These calculated values have been blurred a little, so none is exact.

Method: approximate r²SCAN; property: ΔE_seg (GaAs bulk → interface); structure: interfacial Mg occupying Al or Ga lattice sites in the Al0.25Ga0.75As/GaAs(001) heterostructure (1.56×10¹⁴/cm²); value: 0.0 eV.
In approximate r²SCAN, the interface segregation energy E_seg with respect to bulk Si associated with Bi substituting for Ge or Si at the Ge/Si(110) heterointerface (1.59×10¹⁴/cm²) is -0.06 eV.
The approximate HSE06 prediction for the ΔE_seg (In0.25Ga0.75As bulk → interface) of interfacial Mn occupying Ga or In lattice sites in the In0.25Ga0.75As/GaAs(001) heterostructure (1.56×10¹⁴/cm²) is about 0.06 eV.
Approximate r²SCAN ΔE_seg (Si0.75Ge0.25 bulk → interface) for Tl substituting for Ge or Si at the Si/Si0.75Ge0.25(001) interface (0.83×10¹⁴/cm²) (remark: the alloy is an ordered stand-in): about 0.00 eV.
With exchange and correlation described by approximate HSE06, the interface segregation energy E_seg with respect to bulk Ge for Cu_i at the Ge/Si(110) heterointerface (1.59×10¹⁴/cm²) (remark: another sort of site lies lower) is about -0.30 eV.
Note that the approximate r²SCAN interface segregation energy E_seg with respect to bulk Ge for S substituting for Ge or Si at the interface of Ge grown on Si0.25Ge0.75(001) (1.59×10¹⁴/cm²) (remark: the alloy is an ordered stand-in) is -0.18 eV.
